Estimates for ideal, clean interfaces

crystal, method, remark, interface separation energy [J m-2]
MAX-phase V2GaC(0001) deposited on cubic La2Hf2O7(110), ML-estimated r2SCAN+rVV10, this method failed a lab check: work of separation, 1.36